- Mg2Ge [Fm-3m]: ML-DFT (r2SCAN) mean lattice thermal conductivity with one isotope of each element at 300 K by the Boltzmann equation in r2SCAN 11.0 W/(m K)
- NaSrZn3MoAs3O15 [P-1]: ML-hybrid DFT (HSE06) electronic permittivity 3.17